junction between SrGe0.75Ti0.25O3 and KNbO3 on KTaO3(001) by an ML model of a dielectric-dependent hybrid+SOC (remark: this method failed a lab check) -> valence-band edge of the first layer above that of the second layer 0.19 eV